Machine-learning estimates, not calculations

Formula  System  Method  Result
w-aluminum nitride  In_Al-Zn_Al  surrogate HSE06  binding energy (positive if bound) for In_Al (q = 0) + Zn_Al (q = +1) -> (In_Al-Zn_Al) (q = +1) 0.01 eV
alpha-alumina  Ca_Al-Fe_Al  surrogate HSE06  binding energy (positive if bound) for Ca_Al (q = +1) + Fe_Al (q = +1) -> (Ca_Al-Fe_Al) (q = +2) 0.47 eV